Estimates for ideal, clean interfaces

ML-estimated r2SCAN+rVV10 gives potassium (110) deposited on zinc gallate (001) (remark: this method failed a lab check: a work of adhesion's change between two substrates) an ideal work of separation of 1.09 J m-2.

ML-estimated r2SCAN+rVV10 gives a fcc gold (111)/chalcopyrite silver gallium telluride (110) junction (remark: this method failed a lab check: work of separation) an ideal work of separation of 1.01 J m-2.

ML-estimated r2SCAN+rVV10 predicts that a γ′-Cu₃Al (100)/monoclinic tantalum diantimonide (101̄) junction has an ideal work of separation of 1.48 J m-2.

ML-estimated r2SCAN+rVV10 predicts that a tetragonal molybdenum dioxide (001)/trigonal zirconium ditelluride (0001) junction has an ideal work of separation of 0.8 J m-2.

ML-estimated r2SCAN+rVV10 predicts that a hexagonal cadmium (101̄0)/cubic lanthanum monoselenide (100) junction has an ideal work of separation of 1.05 J m-2.

ML-estimated r2SCAN+rVV10 predicts that a cubic sodium chloride (100)/tetragonal Ba₂ZrO₄ (001) junction has an ideal work of separation of 0.4 J m-2.

ML-estimated r2SCAN+rVV10 gives a cubic MgPd (100)/orthorhombic LiC (011) junction (remark: this method failed a lab check: work of separation) an ideal work of separation of 1.72 J m-2.

ML-estimated r2SCAN+rVV10 predicts that an antifluorite diiridium phosphide (111)/orthorhombic barium titanate (100) junction (remark: this method failed a lab check: work of separation) has an ideal work of separation of 1.44 J m-2.